formula	theory	specific mass [g/cm^3]
a-Si–Mg–Ta–O (29.1 at.% Si, 3.4 at.% Mg, 1.7 at.% Ta and 65.8 at.% O)	an ML model of a learned potential	2.50